The following values are all machine-learning estimates of the named functional's results, rather than calculations or measurements. Some random noise has been added.

In this work, the total association energy (energy released when the vacancy and all dopants come together, all species neutral) for the B3BiV cluster in diamond cubic elemental silicon (Fd3̄m, cubic) at the ML-predicted HSE06 level is about 3.85 eV.
The predicted binding energy (separated minus paired, all defects neutral) for a single scandium atom replacing Te and the magnesium-on-Te substitution on neighbouring sites in 1L MoTe2, using ML-predicted HSE06, is 1.1 eV.
What does ML-predicted HSE06 give for the Eb for neutral pair from neutral constituents (energy cost of separating the pair) of the (Mn_Ga + F_i) complex in GaN? 1.85 eV.
The ML-predicted r²SCAN data give the interfacial dopant segregation energy for the CuGa2 (relaxed from COD 1524302)/Ge(110) heterointerface hosting a single zinc atom replacing Ge (remark: an idealized interface) as -0.4 eV.
Within the ML-predicted r2SCAN+rVV10 approximation, the relaxed work of separation (impurity left on the energetically preferred surface) for rock salt-type TiN(110) covered first with hydrogen at a coverage of 0.23 ML and then with Mo(110) (remark: this method has passed no lab check, and failed one on pairs that react) takes the value about 3.5 J m-2.
